Surrogate-model predictions (not simulated directly):

Crystal; Space group; Case; Functional; Remark; Result
WSi2(101) [I4/mmm] covered by TiSi(110) [Pnma]; -; -; ML-r²SCAN+rVV10; this method failed a lab check; work of separation 2.9 J m⁻²
SiO2(110) [I-42d] covered by BaCu2O2(001) [I41/amd]; -; -; ML-r²SCAN+rVV10; this method failed a lab check; work of separation 2.0 J m⁻²
C40H32N2O4; P-1; -; ML-DFT (r2SCAN); -; bulk modulus K 12 GPa
a-Te0.66Hf0.34Ox; -; -; ML-r²SCAN+rVV10; a learned potential made the glass; E 60 GPa
trigonal Gd4La2O9; P-3m1; (0001) slab; ML-DFT (r2SCAN); -; surface energy per unit area 0.8 J m⁻²
tetragonal HfSiO4 (hafnium silicate); I41/a; native Hf interstitial, in the growth regime where the defect forms most readily; ML-r²SCAN with HSE06 band edges; further charges may be stable; formation energy for E_F in the middle of the band gap 5.5 eV
BaPdS2(110) [Cmcm] covered by V3Sn(100) [Pm-3n]; -; -; ML-r²SCAN+rVV10; this method failed a lab check; work of separation 2.4 J m⁻²
monoclinic Ta3NbV4O20; Pm; -; ML-r²SCAN+rVV10; -; estimated VBM–CBM gap 2.4 eV
K3Ce2ScSe6; C2/m; -; ML-G0W0 with spin-orbit coupling; -; estimated VBM–CBM gap 2.5 eV
orthorhombic Mg3B3C2N5; Ama2; Y replacing C; ML-r²SCAN with HSE06 band edges; further charges may be stable; E(0/-) - E_VBM 1.5 eV
cubic BiPd6O8; Fm-3m; -; ML-DFT (r2SCAN); -; estimated VBM–CBM gap 0.0 eV
La2O3(110) [Ia-3] covered by TiAl3(001) [I4/mmm]; -; -; ML-r²SCAN+rVV10; this method failed a lab check; work of separation 1.4 J m⁻²